Predictions of a model fitted to DFT for known or invented materials.

## bismuth-II, dilute S dopant
ML-r2SCAN+rVV10 results
heat of solution from its element: 0.09 eV

## In0.0625Ga0.9375P/GaAs interface on a (110) Al0.5Ga0.5As substrate
ML-HSE06+SOC results
remark: this method failed a lab check
electron barrier from the first layer into the second: -0.14 eV

## Na4UO2(CO3)3 (space group Cc), V on Na's site
ML-r2SCAN with HSE06 band edges results
remark: further charges may be stable
transition level above valence band (+1/0): 3.63 eV

## Sr2GaAuP (space group I4/mmm)
ML-DFT-HSE06 results
estimated band gap: 0.00 eV

## NaCuLiSiO4 (space group #113)
ML-DFT-r2SCAN results
estimated band gap: 1.33 eV

## Al0.5625Ga0.4375N/In0.25Ga0.75N interface on a (0001) GaN substrate
ML-HSE06+SOC results
remark: this method failed a lab check
electron barrier from the first layer into the second: -1.32 eV

## Rb2Cd2SbAs (space group #187)
ML-DFT-HSE06 results
estimated band gap: 0.22 eV

## Mo5MnRh6 (space group Cmmm)
ML-DFT-r2SCAN results
plasma frequency: 4.87 eV

## SrNbTlWO6 (space group #221)
ML-DFT-r2SCAN results
shear modulus: 101 GPa

## Hg0.625Mg0.375Te/Zn0.125Mg0.875S0.0625Te0.9375 on Zn0.4375Mg0.5625Te(110)
ML-HSE06+SOC results
remark: this method failed a lab check
electron barrier from the first layer into the second: 1.18 eV

## VWO4 (vanadium tungsten oxide) (space group #109)
ML-GW (G0W0 from r2SCAN) results
estimated band gap: 0.51 eV

## Y2La2O7 (space group P21/c), interstitial La
ML-DFT-HSE06 results
remark: further charges may be stable
transition level above valence band (+1/0): 4.08 eV